Calculated results with some random noise added

We ran approximate HSE06 on the H$_{\mathrm{i}}$–H$_{\mathrm{i}}$ center in o-HfO$_{2}$ (Pca2$_{1}$, #29) and found that its binding energy E$_{b}$ (isolated defects minus complex) for (H$_{\mathrm{i}}$–H$_{\mathrm{i}}$)$^{-2}$ formed from H$_{\mathrm{i}}^{-1}$ + H$_{\mathrm{i}}^{-1}$ is 0.52 eV.

When the Y$_{\mathrm{Hf}}$–Ga$_{\mathrm{Hf}}$ center in HfZrO$_{4}$ (Pc, #7) (ordered alloy) is calculated with approximate HSE06 (remark: some electrons of Ga_Hf–Y_Hf(-4) may be the host's own; the host may rearrange around Ga_Hf–Y_Hf(-4)), the E(-2/-4) - E$_{VBM}$ is 5.74 eV.